Output of a DFT surrogate for real and hypothetical materials (not calculations).

(001) Fr$_4$K$_2$Ni$_3$P$_6$ surface (P$\bar{1}$), from the bulk band edges
functional: ML-r2SCAN+rVV10
valence band maximum below the vacuum level: 1.72 eV

Ti(CO$_3$)$_2$ (I$\bar{4}$2d)
functional: ML-r2SCAN+rVV10
modulus of elasticity in shear: 23.6 GPa

NaLa$_2$(SiO$_3$)$_3$F (Cmcm)
functional: ML-r2SCAN meta-GGA
ε$_∞$: 2.86

ML arsenene/NiAl(110)
functional: ML-r2SCAN+rVV10
unrelaxed work of adhesion: 1.11 J m⁻²

CsTaCl$_6$ (C2/c)
functional: ML-r2SCAN+rVV10
hole effective mass: 6.8 m₀

CsLuO$_2$ (P6$_3$/mmc)
functional: ML-r2SCAN meta-GGA
average electron effective mass: 0.50 m₀

Sr$_2$InSbS$_5$ (Cmc2$_1$), interstitial Sb, at the allowed chemical potentials that minimize its formation energy
functional: ML-r2SCAN+rVV10 with HSE06 band edges
remark: further charges may be stable
midgap formation energy: 2.09 eV

interface of In$_{0.875}$Al$_{0.125}$As$_{0.1875}$P$_{0.8125}$ with In$_{0.3125}$Al$_{0.6875}$As$_{0.8125}$Sb$_{0.1875}$, strained to InP (110)
functional: ML-HSE06+SOC
remark: this method failed a lab check
conduction band lineup (In$_{0.3125}$Al$_{0.6875}$As$_{0.8125}$Sb$_{0.1875}$ measured from In$_{0.875}$Al$_{0.125}$As$_{0.1875}$P$_{0.8125}$): 0.43 eV

interface of β-Al$_{0.25}$In$_{0.5}$Ga$_{1.25}$O$_3$ with β-(Al$_x$Ga$_{1-x}$)$_2$O$_3$ (x = 0.125), strained to β-Al$_{1.25}$Ga$_{0.75}$O$_3$ (001)
functional: an ML model of a dielectric-dependent hybrid+SOC
remark: this method failed a lab check
conduction band lineup (β-Al$_{0.25}$Ga$_{1.75}$O$_3$ measured from β-Al$_{0.25}$In$_{0.5}$Ga$_{1.25}$O$_3$): 0.55 eV

Na3GaTe3 (P21/c), (110) surface, from the bulk band edges
functional: ML-r2SCAN meta-GGA
valence band maximum below the vacuum level: 4.76 eV

P$\bar{4}$m2 InGaSb$_2$(100) [zincblende (110)] covered by Fm$\bar{3}$m ErAs(100)
functional: ML-r2SCAN+rVV10 with HSE06 band edges
remark: this method failed a lab check; 4f levels left out
barrier height Φ$_{Bn}$: 0.09 eV

P4$_2$/mnm CoF$_2$(100) on Cmc2$_1$ Si$_2$N$_2$O(010)
functional: ML-r2SCAN+rVV10 with HSE06 band edges
valence band lineup (CoF$_2$ measured from Si$_2$N$_2$O): -0.17 eV

Re(0001)/Li$_2$CO$_3$(001)
functional: ML-r2SCAN+rVV10 with HSE06 band edges
barrier height Φ$_{Bn}$: 3.92 eV

(331) cubic vacancy-ordered double perovskite Rb$_2$SnI$_6$ surface
functional: ML-r2SCAN+rVV10
valence band maximum below the vacuum level: 6.14 eV

AgCo4GaSe8 (F-43m)
functional: ML-G0W0 with spin-orbit coupling
estimated E$_g$: 0.64 eV

amorphous Al54Hf35Zn11 oxide
functional: ML-r2SCAN with HSE06's shift
remark: a learned potential made the glass; this method failed a lab check
estimated optical band gap (Tauc): 5.53 eV